These calculated values have been blurred a little, so none is exact.

Q: What is the approximate DFT-r2SCAN migration barrier (in all three dimensions) for K_i diffusion in zinc-blende boron arsenide (1+ charge state)? A: 1.6 eV.
The migration barrier (in all three dimensions) that approximate DFT-r2SCAN assigns to Ta_i diffusion in cadmium telluride (2+ charge state, unpaired electrons: 3) (remark: The search reached its limit of time before it had tried every likely hop, so a lower path is likelier than usual; If the spin changes on the way, to 1 unpaired electrons, the barrier in r2SCAN could be as low as 0.87 eV) is about 0.9 eV.
With exchange and correlation described by approximate DFT-r2SCAN, the segregation energy (from the interior of Si) for Br_i at the Si/Si0.75Ge0.25(001) heterointerface (impurity sheet density 1.66×10¹⁴ cm⁻²) (remark: the alloy is an ordered stand-in) is 0.0 eV.
Using approximate DFT-r2SCAN, we find that the segregation energy per defect for a (10-13) grain boundary in Ru with S in hole 1 is -1.30 eV.
For Ti migration by the interstitial mechanism in HfZrO4 (Pc, ordered ferroelectric, charge +2, unpaired electrons: 2) (remark: r2SCAN's barrier changed by +0.37 eV from the smaller supercell to the larger, so it may not be converged in the cell's size; If the spin changes on the way, to 0 unpaired electrons, the barrier in r2SCAN could be as low as 2.49 eV; If the spin changes on the way, to 0 unpaired electrons, the barrier in HSE06 could be as low as 2.69 eV), we find the approximate DFT-HSE06 migration barrier (along [1 0 0]) to be about 3.06 eV.
Result for a complex of the H interstitial and Ga at the Si position in zinc-blende GeSi (F-43m, atomically ordered alloy), approximate DFT-r2SCAN level, transition level above valence band (0/-2): about 1.21 eV.
Approximate DFT-r2SCAN | Nb migration by the vacancy mechanism in Au (Fm-3m, fcc, on Au's site, paired with a vacancy of Au) | vacancy formation energy | 0.6 eV
The approximate DFT-r2SCAN functional places the top of the highest hop in which the guest moves for diffusion of the Te_As-V_As complex in gallium arsenide (2- charge state) at 3.1 eV.
Note on a-SrTiO3 on a 4H-SiC substrate (remark: a learned potential made the glass): hole barrier with approximate r²SCAN with hybrid band edges is about 2.14 eV.
Q: What is the approximate HSE06 + SOC hole barrier from the first layer into the second for the interface of Ge with HgxMg1−xS (x = 0.125), pseudomorphic on Ge(110)? A: 2.36 eV.
According to approximate HSE06 + SOC, the hole barrier from the first layer into the second for the interface of Ge with Hg0.4375Zn0.4375Cd0.125S, pseudomorphic on Ge(110) equals about 1.20 eV.
In approximate DFT-HSE06, the transition level above valence band (+3/+1) associated with a complex of the F interstitial and C at the O position in monoclinic hafnium oxide (P21/c) (remark: C_O–F_i(+3) can rearrange into a lower defect; C_O–F_i(+1) can rearrange into a lower defect; C_O–F_i can rearrange into a lower defect) is 2.84 eV.
The approximate r²SCAN+rVV10 with HSE06 band edges electron barrier for P-3m1 PdTe2(0001) on R-3m CuInO2(11-20) (remark: this method failed a lab check: a barrier's change between two metals on one substrate) is 0.85 eV.
In the approximate r²SCAN+rVV10 description of monolayer SnO on TaSe2, the unrelaxed work of separation is about 0.43 J/m².
System: the interface of PbSnO3 with KTaxSb1−xO3 (x = 0.25), pseudomorphic on PbSnO3(001); functional: approximate dielectric-dependent hybrid + SOC; hole barrier from the first layer into the second: about 0.9 eV.
